Surrogate-model predictions

## TmIn₃(110) (Pm-3m) on Ni₃C(01-12) (R-3c)
estimated r2SCAN+rVV10 results
ideal work of separation: 3.5 J/m2

## CsAgO(101) (I4/m) on ScPtSb(110) (F-43m)
estimated r2SCAN+rVV10 results
ideal work of separation: 0.9 J/m2

## P-3m1 Ti2O(0001) on Fm-3m InTe(111)
estimated r2SCAN+rVV10 results
ideal work of separation: 2.5 J/m2

## P4/mmm FePd(001) on F-43m CdS(100)
estimated r2SCAN+rVV10 results
remark: this method failed a lab check: work of separation
ideal work of separation: 2.6 J/m2

## Zr₅Si₃(10-10) (P6₃/mcm) on YSe(100) (Fm-3m)
estimated r2SCAN+rVV10 results
ideal work of separation: 2 J/m2

## Al₂O₃(0001) (R-3c) on SrAl₄O₇(110) (C2/c)
estimated r2SCAN+rVV10 results
ideal work of separation: 2.4 J/m2

## ZrAl₃(001) (I4/mmm) on ZnAs₂(100) (P2₁/c)
estimated r2SCAN+rVV10 results
remark: this method failed a lab check: work of separation
ideal work of separation: 1.3 J/m2

## Nb(110) (Im-3m) on NaYS₂(10-11) (R-3m)
estimated r2SCAN+rVV10 results
remark: this method failed a lab check: work of separation
ideal work of separation: 1.5 J/m2